At the ML-r²SCAN level, Ag2Zn9Al (space group P4/mmm) shows a C<sub>66</sub> of 31 GPa.
According to ML-r²SCAN, tetragonal V<sub>5</sub>NbZn<sub>2</sub> (space group I4/mmm) has a reflectance at 633 nm of 58 %.
At the ML-r²SCAN level, tetragonal Ca<sub>2</sub>YAl<sub>4</sub>Sn<sub>3</sub> (space group P-4m2) shows a plasmonic FOM (−Re ε/Im ε) at 633 nm of 0.1.
At the ML-r²SCAN+rVV10 and r²SCAN level, Cd3Te2Se (space group P3m1) shows a largest piezoelectric energy harvesting (PEH) figure of merit of 0.3 GPa.
According to ML-r²SCAN, tetragonal Sc<sub>2</sub>MgSi<sub>3</sub>Fe<sub>4</sub> (space group P-4m2) has an unscreened free-electron (Drude) plasma energy of 2.8 eV.
According to ML-r²SCAN, LaNb6Sn6 (space group P1) has a C<sub>44</sub> of 69 GPa.
According to ML-r²SCAN, orthorhombic SrYGe<sub>3</sub> (space group Cmcm) has an imaginary part of the dielectric constant due to interband transitions at 0.5 eV of 43.
According to ML-r²SCAN, rhombohedral Y<sub>6</sub>CoNiPt<sub>2</sub> (space group R-3) has a width of the hyperbolic frequency range of 0.00 eV.
At the ML-r²SCAN level, rhombohedral AgBiS<sub>2</sub> (space group R-3) shows a hole effective mass along [001] of 1.2 mₑ.
At the ML-HSE level, monoclinic SnAs<sub>2</sub>O<sub>6</sub> (space group P2<sub>1</sub>/c) shows an estimated lowest direct bandgap including spin-orbit interaction of 4.7 eV.
According to ML-r²SCAN, hexagonal BaRh<sub>2</sub>Zn<sub>3</sub> (space group P6/mmm) has a Young's modulus (Y) of 92 GPa.
According to ML-r²SCAN+rVV10 shifted to the HSE06 gap, tetragonal CaPbSe<sub>2</sub> (space group P-42m) has a lowest photon energy with direct absorption coefficient α<sub>dir</sub> ≥ 1 μm⁻¹ of 1.6 eV.